Calculated results with some random noise added

4H-SiC, interstitial H diffusion, charge state -1 | approximate r²SCAN | energy barrier for migration within the (0 0 1) plane: 2.25 eV
wurtzite GaN (P63mc), Ca on Ga's site next to Si on Ga's site | approximate HSE06 | association energy ((Ca_Ga–Si_Ga)^{•} formed from Ca_Ga^{×} + Si_Ga^{•}, positive = bound): 0.27 eV
HfO2 (Pca21), Si on Hf's site next to a vacancy of O | approximate HSE06 | association energy ((Si_Hf–V_O)^{×} formed from Si_Hf^{×} + V_O^{×}, positive = bound): 0.18 eV
α-quartz SiO2 (P3221), C on Si's site next to Hf on Si's site | approximate HSE06 (remark: C_Si–Hf_Si can rearrange into a lower defect) | association energy ((C_Si–Hf_Si)^{×} formed from C_Si^{×} + Hf_Si^{×}, positive = bound): 0.49 eV